Estimates from a network trained on simulations (not first-principles results):

Crystal & Symmetry & Method & Mean interband ε2 from 800 to 2500 nm \\
\hline
monoclinic Hf$_{2}$SnGeTe$_{4}$ & C2/m, monoclinic & ML-r²SCAN & 15.7 \\
La3Al3Si2 & Cmcm & ML-r²SCAN & 28.3 \\
Y3Ni2Cu4 & C2/m & ML-r²SCAN & 37.0 \\
tetragonal Hf$_{2}$AgAu$_{3}$ & I4$_{1}$/amd, tetragonal & ML-r²SCAN & 30.1 \\
cubic Sr$_{10}$Ga$_{8}$Sn$_{14}$C & F$\bar{4}$3m, cubic & ML-r²SCAN & 27.1 \\
orthorhombic Ca$_{3}$GaIr & Pmmm, orthorhombic & ML-r²SCAN & 21.6 \\
triclinic Pt$_{2}$Al & P$\bar{1}$, triclinic & ML-r²SCAN & 37.8 \\
hexagonal Y$_{3}$CoIn$_{5}$ & P$\bar{6}$2m, hexagonal & ML-r²SCAN & 28.2 \\
tetragonal Pt$_{2}$ZrNi & P4/mmm, tetragonal & ML-r²SCAN & 18.0 \\
monoclinic Ag$_{3}$Pd & C2/m, monoclinic & ML-r²SCAN & 11.9 \\
orthorhombic Y$_{2}$LaIr & Cmcm, orthorhombic & ML-r²SCAN+rVV10 & 35.4 \\
tetragonal YInSn$_{2}$ & P4/mmm, tetragonal & ML-r²SCAN & 51.8 \\